Machine-learning estimates, not calculations

When Si-site Ge paired with Si-site P in sinoite (Si$_{2}$N$_{2}$O) is calculated with surrogate DFT-HSE06, the binding energy of the complex (Ge$_{Si}$′′ + P$_{Si}$′ -> (Ge$_{Si}$-P$_{Si}$)′′′, positive = bound) is -0.47 eV. We ran ML-predicted DFT-HSE06 on Ga-site Fe paired with Ga-site Sb in beta-Ga$_{2}$O$_{3}$ (remark: shallow levels aren't counted) and found that its (+1/+2) thermodynamic transition level below the conduction band edge is 1.17 eV. We ran ML-estimated DFT-HSE06 on an indium divacancy in ZnGaInO$_{4}$ (P2/m) (atomically ordered alloy) (remark: shallow levels aren't counted) and found that its (-6/-5) thermodynamic transition level above the valence band edge is 2.46 eV. When interstitial P diffusion in 3C-SiC (F$\bar{4}$3m) (singly positive) is calculated with ML-estimated DFT-r2SCAN, the migration barrier is 1.87 eV. We ran surrogate DFT-HSE06 on S at a substitutional site paired with interstitial Na in Si (remark: shallow levels aren't counted) and found that its (0/+1) thermodynamic transition level above the valence band edge is 1.04 eV. When v$_{N}$-mediated Br$_{N}$ diffusion in WC-type TaN (P$\bar{6}$m2) is calculated with ML-predicted DFT-r2SCAN, the migration barrier is 4.88 eV. When interstitial Na paired with interstitial Na in α-quartz SiO$_{2}$ (P3$_{2}$21) is calculated with ML-predicted DFT-HSE06, the binding energy of the complex (neutral pair from neutral constituents, positive = bound) is 3.46 eV. When Ga-site Cd paired with Ga-site Hf in GaN is calculated with estimated DFT-HSE06 (remark: shallow levels aren't counted), the (0/+1) thermodynamic transition level above the valence band edge is 0.07 eV.